Estimates, from a fitted model

For each compound: ML-estimated E_g^dir [eV]; ML-estimated formation enthalpy per atom [eV per atom]
HfCu4S4: 2.06 -0.78
BSb0.02As0.98 (space group F-43m, cubic): 3.34 -0.16
Cu0.97Ag0.03I: 2.55 -0.34
AgIn0.89Si0.11O2: 2.61 -1.3
SrMnN2: 0.92 -0.78
Cs3SmTa2S8: 2.48 -1.6
Mg(SiP)3: 1.75 -0.37
Li4As2O7: 6.13 -2.1